Estimates for ideal, clean interfaces

At the ML-estimated r²SCAN+rVV10 level, YB4 (100)/Mo3Ge (111) shows a W_sep of 3.28 J/m2. At the ML-estimated r²SCAN+rVV10 level, In (001)/HoHg (110) shows a W_sep of 1.66 J/m2. At the ML-estimated r²SCAN+rVV10 level, P63/mmc Tl(10-11) on Fd-3m Bi2Ir2O7(111) shows a W_sep of 1.17 J/m2. According to ML-estimated r²SCAN+rVV10, Si-terminated Ti3SiC2 (0001) covered by Mg (0001) (remark: this method has passed no lab check, and failed one on pairs that react) has a W_sep of 1.86 J/m2. At the ML-estimated r²SCAN+rVV10 level, Zr2Se (100)/HfRu (100) shows a W_sep of 3.28 J/m2. According to ML-estimated r²SCAN+rVV10, I4/mmm La2BiO2(103) on Pnma SnSe(100) (remark: this method failed a lab check: work of separation) has a W_sep of 0.73 J/m2. At the ML-estimated r²SCAN+rVV10 level, MoB2 (01−12) covered by Pt (001) (remark: this method has passed no lab check, and failed one on pairs that react) shows a W_sep of 4.53 J/m2. According to ML-estimated r²SCAN+rVV10, Zn2V2O7 (021)/CdF2 (110) has a W_sep of 0.97 J/m2. At the ML-estimated r²SCAN+rVV10 level, Mo (110)/Ag2SiS3 (10-1) (remark: this method failed a lab check: work of separation) shows a W_sep of 2.76 J/m2. At the ML-estimated r²SCAN+rVV10 level, TaO2 (100)/Mo2B (101) shows a W_sep of 2.52 J/m2. According to ML-estimated r²SCAN+rVV10, R-3m KPrO2(0001) on Pnma InSbS3(001) has a W_sep of 0.56 J/m2. According to ML-estimated r²SCAN+rVV10, LuMg (100)/Nb3Au (111) has a W_sep of 3.3 J/m2. According to ML-estimated r²SCAN+rVV10, P42/mnm IrO2(101) on Pm-3m Ti3AlN(110) has a W_sep of 6 J/m2. According to ML-estimated r²SCAN+rVV10, tetragonal MoO2 (101)/Hf3AlN (001) has a W_sep of 3.33 J/m2. At the ML-estimated r²SCAN+rVV10 level, Ni3Si (110)/HfO2 (010) (Pbca) (remark: this method failed a lab check: work of separation) shows a W_sep of 2.03 J/m2. At the ML-estimated r²SCAN+rVV10 level, Xe (111)/CdP2 (100) shows a W_sep of 0.17 J/m2. At the ML-estimated r²SCAN+rVV10 level, F-43m CdTe(110) on R-3m CuInO2(01-12) shows a W_sep of 0.48 J/m2. According to ML-estimated r²SCAN+rVV10, V (110)/TiCoSb (110) (remark: this method failed a lab check: work of separation) has a W_sep of 4.44 J/m2. According to ML-estimated r²SCAN+rVV10, CaMoO4 (112) covered by Bi (0001) (remark: this method failed a lab check: a work of adhesion's change between two substrates) has a W_sep of 0.32 J/m2. At the ML-estimated r²SCAN+rVV10 level, anatase-structured TiO2 (101) covered by Rh (111) (remark: this method failed a lab check: a work of adhesion's change between two substrates) shows a W_sep of 1.2 J/m2. According to ML-estimated r²SCAN+rVV10, monoclinic MoTe2 (001)/CaGeN2 (110) (remark: this method failed a lab check: work of separation) has a W_sep of 0.42 J/m2. At the ML-estimated r²SCAN+rVV10 level, Nb3B2 (100)/RuO2 (110) shows a W_sep of 4.9 J/m2. According to ML-estimated r²SCAN+rVV10, SrSb2O6 (11-20)/LiO (0001) has a W_sep of 0.99 J/m2. At the ML-estimated r²SCAN+rVV10 level, Pmn21 AgCu2PS4(010) on R-3m NaScO2(0001) shows a W_sep of 0.43 J/m2. At the ML-estimated r²SCAN+rVV10 level, LaOF (001)/MgGeP2 (001) shows a W_sep of 1.59 J/m2. At the ML-estimated r²SCAN+rVV10 level, Ca(111) on SnO2(101) (rutile structure) (remark: this method failed a lab check: a work of adhesion's change between two substrates) shows a W_sep of 4.07 J/m2. According to ML-estimated r²SCAN+rVV10, SnF4 (001)/CsF (110) has a W_sep of 0.26 J/m2. At the ML-estimated r²SCAN+rVV10 level, Pm-3m SrMg(110) on Fm-3m Co2FeAl(110) shows a W_sep of 2.34 J/m2. According to ML-estimated r²SCAN+rVV10, ZnSnSb2 (110)/Ga4GeO8 (001) has a W_sep of 0.91 J/m2. According to ML-estimated r²SCAN+rVV10, Au (100)/CaPtO3 (110) (remark: this method failed a lab check: work of separation) has a W_sep of 1.7 J/m2. At the ML-estimated r²SCAN+rVV10 level, LaGaO3 (010) covered by Co (0001) (remark: this method failed a lab check: a work of adhesion's change between two substrates) shows a W_sep of 1.98 J/m2. According to ML-estimated r²SCAN+rVV10, YbHg (100)/LaZn (110) has a W_sep of 2 J/m2.